## Na$_4$In$_2$Te$_3$ [R-3m, No. 166]
ML-r²SCAN+rVV10 results
electron effective mass: 0.36 m0

## amorphous Ta$_{0.96}$Bi$_{0.04}$O$_{0.779}$N$_{1.121}$
ML-r²SCAN+rVV10 results
remark: a learned potential made the glass
gravimetric density: 9.14 g cm⁻³

## HgMg$_3$Te$_4$ [I-42m, No. 121], Hg-on-Mg antisite defect, in the growth environment that most promotes this defect
ML-r²SCAN+rVV10 with HSE06 band edges results
remark: further charges may be stable
formation energy ΔE$_f$ with the Fermi level at the center of the bandgap: 0.04 eV

## RbInO$_2$ [Pmmm, No. 47], at T = 300 K
ML-r2SCAN results
lattice thermal conductivity κ$_{pure}$ of isotopically pure material: 7.5 W/(m K)

## triclinic CaSi$_2$O$_5$, Cl substituting for O, in the growth environment that most promotes this defect
ML-r²SCAN with HSE06 band edges results
remark: further charges may be stable
formation energy ΔE$_f$ with the Fermi level at the center of the bandgap: 2.42 eV

## amorphous Ta75Ge9Mo9Hf7 oxide
ML-r2SCAN results
remark: a learned potential made the glass
dielectric constant κ (static): 17.1

## Sc$_4$N$_2$Se$_2$S [C2/m, No. 12]
ML-r2SCAN results
predicted band-gap energy: 1.18 eV

## Hf$_3$CoAl$_3$Si$_2$ [P-62m, No. 189]
ML-r2SCAN results
formation energy from the elements: -0.62 eV/atom